According to ML-r²SCAN, Na2BiTeO4(PO4) (Ibca, #73) (remark: without LO-TO splitting) has a highest zone-center phonon frequency of 1056 cm-1.
At the ML-r²SCAN level, Na15Lu2BF24 (Pmm2, #25) (remark: without LO-TO splitting) shows a highest zone-center phonon frequency of 747 cm-1.